Surrogate-model predictions

## 4H-SiC, N_C substitutional defect as a nearest neighbour of a single Au atom replacing C
surrogate HSE06 results
binding energy (attraction positive) for Au_C(0) + N_C(+1) → Au_C–N_C(+1): 0.49 eV

## alpha-quartz silicon dioxide, defect pair of a Sb dopant on a Si site and a vanadium interstitial defect
surrogate DFT-HSE06 results
remark: shallow levels aren't counted
acceptor level (0/1-) above E<sub>v</sub>: 6.52 eV